Zr3TaMn4V4 (C2/m, no. 12) / ML-DFT (r2SCAN) / DOS(EF) (with SOC) 0.7 per eV per atom